formula, symmetry, theory, compression modulus [GPa]
monoclinic Li2BaGeSe2S2, C2, ML-r²SCAN, 34.4
Ru5AsSe3, P4mm, ML-r²SCAN, 85
orthorhombic BaSrAlSn, Amm2, ML-r²SCAN, 29.5
Zr5Pb3Ge, P63/mcm, ML-r²SCAN, 110
Sc5Cu21Ni14, Cmce, ML-r²SCAN, 161
Na4SrPd, Cmcm, ML-PBEsol, 12.9
TeAs2, P41212, ML-r²SCAN, 15.1
Ti7SiO16, P4/mbm, ML-r²SCAN, 233
orthorhombic CsSr3Ta2Ir2O12, Cmcm, ML-r²SCAN, 157
tetragonal Ba2MgPt3Si4, P-4m2, ML-r²SCAN, 95
cubic Ga5Cu5Te8I16, I-43m, ML-r²SCAN+rVV10, 17.4
cubic Ti12In4Si7N7, F-43m, ML-PBEsol, 158
trigonal Cs8ZrSiS8, P-3m1, ML-r²SCAN, 18.4
C12H4Br4O2, P21/c, ML-r²SCAN, 11.3
triclinic CrAsO3 (chromium(III) arsenite), P-1, ML-r²SCAN+rVV10, 57
Na2PdRe4P4, I4/mmm, ML-r²SCAN, 92
orthorhombic Y6Mg5Al, Cmmm, ML-r²SCAN, 47.3
triclinic Bi4Mo, P-1, ML-r²SCAN, 31.2
tetragonal Hf3Rh2Au, P4/mmm, ML-r²SCAN, 174
CaBi6O4(PO4)4, P-1, ML-r²SCAN, 69
K5Ti3ON5, C2, ML-r²SCAN, 52
orthorhombic Zr3ReN, Cmcm, ML-r²SCAN, 179
hexagonal YAgSn, P63mc, ML-r²SCAN, 77
monoclinic CsSb2F11, P21/c, ML-r²SCAN, 13.2